Within ML-HSE06 + spin-orbit coupling, In0.375Ga0.625As0.8125Sb0.1875/In0.5Al0.5P on InAs(001) (remark: this method failed a lab check) is found to have a valence band discontinuity ΔEv (positive if higher in the first layer) of 0.6 eV.